Predictions of a model fitted to DFT

[ML-HSE06 with spin–orbit coupling] In0.9375Ga0.0625As0.9375Sb0.0625–In0.75Ga0.25As0.75Sb0.25 heterointerface grown on GaSb(110) (remark: this method failed a lab check): barrier height for holes going from the first layer to the second layer = -0.16 eV
[ML-HSE06 with spin–orbit coupling] In0.1875Al0.8125P0.9375Sb0.0625–In0.875Al0.125As0.6875P0.3125 heterointerface grown on InP(001) (remark: this method failed a lab check): barrier height for holes going from the first layer to the second layer = -0.26 eV
[ML-HSE06 with spin–orbit coupling] GaAs/In0.375Al0.625As0.375Sb0.625 on InAs0.75P0.25(001) (remark: this method failed a lab check): barrier height for holes going from the first layer to the second layer = 0.05 eV
[ML-HSE06 with spin–orbit coupling] Cd0.25Mg0.75S0.875Se0.125–In0.125Al0.875As0.5Sb0.5 heterointerface grown on InP(001) (remark: this method failed a lab check): barrier height for holes going from the first layer to the second layer = -2.05 eV
[ML-HSE06 with spin–orbit coupling] InxAl1−xP (x = 0.75)–Al0.8125Ga0.1875As0.5625P0.4375 heterointerface grown on GaAs(110) (remark: this method failed a lab check): barrier height for holes going from the first layer to the second layer = 0.13 eV
[ML-HSE06 with spin–orbit coupling] AlAs1−xPx (x = 0.3125)–In0.125Al0.875As0.3125P0.6875 heterointerface grown on In0.0625Al0.9375P(001) (remark: this method failed a lab check): barrier height for holes going from the first layer to the second layer = 0.12 eV
[ML-HSE06 with spin–orbit coupling] In0.25Ga0.75As/Al0.5625Ga0.4375As0.6875Sb0.3125 on Ge(110) (remark: this method failed a lab check): barrier height for holes going from the first layer to the second layer = -0.10 eV
[ML-HSE06 with spin–orbit coupling] ZnS0.0625Te0.9375/Al0.8125Ga0.1875Sb on GaSb(001) (remark: this method failed a lab check): barrier height for holes going from the first layer to the second layer = -0.44 eV
[ML-HSE06 with spin–orbit coupling] InP0.6875Sb0.3125/GaAs0.5Sb0.5 on In0.625Al0.375As(001) (remark: this method failed a lab check): barrier height for holes going from the first layer to the second layer = -0.10 eV
[ML-HSE06 with spin–orbit coupling] ZnxCd1−xTe (x = 0.625)–GaP heterointerface grown on GaSb(110) (remark: this method failed a lab check): barrier height for holes going from the first layer to the second layer = -0.06 eV
[ML-HSE06 with spin–orbit coupling] AlxGa1−xAs (x = 0.5625)–Si heterointerface grown on Si(001) (remark: this method failed a lab check): barrier height for holes going from the first layer to the second layer = 0.22 eV
[ML-HSE06 with spin–orbit coupling] In0.1875Al0.1875Ga0.625N–GaN heterointerface grown on Al0.75Ga0.25N(0001) (remark: this method failed a lab check): barrier height for holes going from the first layer to the second layer = 0.11 eV
[ML-HSE06 with spin–orbit coupling] InP–CdS1−xSex (x = 0.0625) heterointerface grown on InP(001) (remark: this method failed a lab check): barrier height for holes going from the first layer to the second layer = 0.81 eV
[ML-HSE06 with spin–orbit coupling] InAs–Hg0.125Zn0.375Cd0.5Se0.5625Te0.4375 heterointerface grown on InP0.625Sb0.375(001) (remark: this method failed a lab check): barrier height for holes going from the first layer to the second layer = 0.29 eV
[ML-HSE06 with spin–orbit coupling] MgS1−xSex (x = 0.0625)–InxAl1−xAs (x = 0.75) heterointerface grown on ZnS(001) (remark: this method failed a lab check): barrier height for holes going from the first layer to the second layer = -2.49 eV
[ML-HSE06 with spin–orbit coupling] CdSe/In0.75Al0.25As0.5P0.5 on ZnTe(001) (remark: this method failed a lab check): barrier height for holes going from the first layer to the second layer = -0.59 eV